Values estimated by a neural network for materials that may not exist (not simulated directly).

When amorphous SnGeTe (atomic ratio Sn:Ge:Te = 4:34:62) is calculated with ML-r2SCAN with HSE06's shift (remark: a learned potential made the glass; this method failed a lab check), the estimated Tauc band gap is 0.3 eV.